This document contains no calculations or measurements, only machine-learned estimates of what each named method would give. Some random noise has been added.

According to ML-HSE06, the total binding energy for the dopant-decorated vacancy Bi2V in silicon (remark: all defects neutral) equals 4.0 eV.
Result for a single N atom replacing Si and an extra vanadium atom between lattice sites in adjacent positions in the SiGe, ordered as zinc blende (the real alloy is random) lattice (remark: all defects neutral), ML-HSE06 level, defect-pair binding energy: about 2.8 eV.
The ML-HSE06 functional places the total binding energy (energy released on assembling the neutral cluster from isolated neutral defects) for a dopant-vacancy complex of composition Zn4V in Ge at 4.0 eV.
Method: ML-HSE06; property: neutral binding energy (referenced to the two isolated neutral defects, positive if pairing is favoured); structure: the Nb-on-Si substitution adjacent to an extra Zn atom between lattice sites in silicon; value: about 3.2 eV.
With the ML-HSE06 functional, the pair binding strength (energy by which the neutral pair lies below its separate neutral constituents) for the nearest-neighbour pair of Co at a site normally held by Ge and a substitutional P atom in germanium works out to 1.5 eV.
The ML-HSE06 attachment energy (one extra neutral interstitial joining a neutral cluster, positive if bound) for the defect in silicon made by adding one B atom in an interstitial position to a vacancy whose nearest neighbours include four Al is 3.7 eV.
Estimated interstitial binding energy (relative to the existing neutral cluster and a distant neutral interstitial, positive if bound) for silicon containing an interstitial Mn atom attached to the Sn3V complex (ML-HSE06): about 2.4 eV.
The ML-HSE06 prediction for the pair binding strength (energy by which the neutral pair lies below its separate neutral constituents) of the F_i defect and Y substituting for Si on neighbouring sites in silicon is about 1.94 eV.
In the case of interstitial H paired with the Mn_Si substitutional defect at nearest-neighbour distance in silicon, the neutral-pair binding energy (positive when the pair is more stable than its separate neutral parts) from ML-HSE06 is about 2.5 eV.
Modelling the defect in silicon made by adding an interstitial Li atom to a vacancy with three Se on neighbouring lattice sites with ML-HSE06, one finds that the interstitial binding energy (relative to the existing neutral cluster and a distant neutral interstitial, positive if bound) is about 1.6 eV.
Estimated pair binding strength (energy by which the neutral pair lies below its separate neutral constituents) for the nearest-neighbour configuration of substitutional Zr and substitutional Te on the Si site in Si (ML-HSE06): about 1.5 eV.
